Surrogate-model predictions

With ML-r2SCAN+rVV10, we obtain for monoclinic TaAs2 (20-1)/fcc Au (110) a work of separation per unit area of 1.86 J/m^2.

With ML-r2SCAN+rVV10, we obtain for Pnma SrRuO3(010) on C2/c Cu6Sn5(001) a work of separation per unit area of 1.71 J/m^2.

Calculations on Fm-3m Co(111) on Pnma BaBr2(001) with ML-r2SCAN+rVV10 (remark: this method failed a lab check: work of separation) yield a work of separation per unit area of 0.66 J/m^2.

With ML-r2SCAN+rVV10, we obtain for Mg (0001) on MnP-type PtSi (111) (remark: this method has passed no lab check, and failed one on pairs that react) an interface separation energy of 2.17 J/m^2.

With ML-r2SCAN+rVV10, we obtain for P63/mmc Hf(10-11) on R3c BiFeO3(11-20) (remark: this method failed a lab check: work of separation) a work of separation per unit area of 5.1 J/m^2.

Calculations on bcc Li (110)/rhombohedral Ba3As2O8 (0001) with ML-r2SCAN+rVV10 (remark: this method failed a lab check: work of separation) yield a work of separation per unit area of 0.73 J/m^2.

With ML-r2SCAN+rVV10, we obtain for P4/mbm Nb3B2(111) on I41/amd NbBO4(110) (remark: this method failed a lab check: work of separation) a work of separation per unit area of 2.47 J/m^2.

With ML-r2SCAN+rVV10, we obtain for cubic KMgF3 (100)/tetragonal AgIn5Se8 (001) a work of separation per unit area of 0.4 J/m^2.

Calculations on L12 CuAu3 (100)/α-Pt2Si (101) with ML-r2SCAN+rVV10 yield a work of separation per unit area of 2.72 J/m^2.

With ML-r2SCAN+rVV10, we obtain for P4/mmm MnIr(110) on P63/mmc Dy(0001) a work of separation per unit area of 3.78 J/m^2.

Calculations on P63/m Ti3Se4(10-10) on P-31m Ta2N(10-10) with ML-r2SCAN+rVV10 yield a work of separation per unit area of 2.05 J/m^2.

With ML-r2SCAN+rVV10, we obtain for P4/nmm TaMoN(001) on Pnnm CaCl2(110) (remark: this method failed a lab check: work of separation) a work of separation per unit area of 0.51 J/m^2.